C₂H₈NS₅As (space group P2₁/c) / ML-r2SCAN+rVV10 / average electron effective mass: 1.65 m0
BaCuO₃Y (space group P2₁/m) / ML-DFT (r2SCAN) / average electron effective mass: 0.93 m0
ordered Mg₀.₅Hg₀.₅Te (space group Pmn2₁) / ML-r2SCAN+rVV10 / average electron effective mass: 0.107 m0
La2BeSiO6 (space group Fm-3m) / ML-DFT (r2SCAN) / average electron effective mass: 0.84 m0
La4Te3W2Se3O24 (space group P-1) / ML-DFT (r2SCAN) / average electron effective mass: 5.1 m0
Ca₂CsS₅U (space group Immm) / ML-r2SCAN+rVV10 / average electron effective mass: 5.3 m0
strontium thioaluminate (SrAl₂S₄) (space group I422) / ML-DFT (r2SCAN) / average electron effective mass: 0.57 m0
AgFHgS (space group Pmma) / ML-DFT (r2SCAN) / average electron effective mass: 0.34 m0